According to ML-r²SCAN, F5OSbTl2 (space group I4mm) has a me* of 0.67 m₀.

According to ML-r2SCAN+rVV10, CaGeS3 (space group Cmce) has a me* of 0.74 m₀.

According to ML-r²SCAN, BaLa2O7Sc2 (space group P4_2/mnm) has a me* of 1.15 m₀.

According to ML-r2SCAN+rVV10, As2CaGa2Si2 (space group P-3m1) has a me* of 0.30 m₀.

According to ML-r²SCAN, Al2GeMgP4 (space group Pc) has a me* of 0.52 m₀.

At the ML-r²SCAN level, F6MgPu (space group Fm-3m) shows a me* of 19.7 m₀.

At the ML-r2SCAN+rVV10 level, C9H13NO4 (space group Cc) shows a me* of 7.7 m₀.

According to ML-r2SCAN+U, Cs2MnMo3O12 (space group R-3m) has a me* of 1.42 m₀.

According to ML-r2SCAN+rVV10, CsCuLa2S3Se (space group Cmcm) has a me* of 0.74 m₀.

At the ML-r2SCAN+rVV10 level, AsHgSSe2 (space group P-1) shows a me* of 0.47 m₀.

At the ML-r²SCAN level, CuZnAuSiTe4 (space group P1) shows a me* of 0.243 m₀.

According to ML-r2SCAN+U, Li8Mn2O11Pa2 (space group P1) has a me* of 15.9 m₀.

According to ML-r2SCAN+rVV10, Al2AtBaO6RaSb (space group P-1) has a me* of 0.89 m₀.

At the ML-r²SCAN level, AlF2ScTe2 (space group P4/nmm) shows a me* of 0.74 m₀.

At the ML-r2SCAN+rVV10 level, Br4GaPu (space group C2/m) shows a me* of 18.0 m₀.

At the ML-r2SCAN+rVV10 level, Cl4K2NaTl (space group Pmmm) shows a me* of 0.70 m₀.